Predictions of a model fitted to DFT for materials that may not exist (not simulated directly).

Formula, Symmetry, Functional, Remark, Result
Ga1 In1 Sc1, "P6̄2m, No. 189", ML-r2SCAN, -, electron-phonon resistivity at 300 K 47 μΩ cm
TiPt₈/AlGaSb₂(110), -, ML-r2SCAN with HSE06 band edges, this method failed a lab check, φBn 0.51 eV
Ce2 Pu1 Rb3 Se6(0 0 1), "C2/m, No. 12", ML-r2SCAN+rVV10, -, surface formation energy 0.50 J/m²
Pd3 S8 Te2, "Pbam, No. 55", ML-r2SCAN, -, mh 1.19 mₑ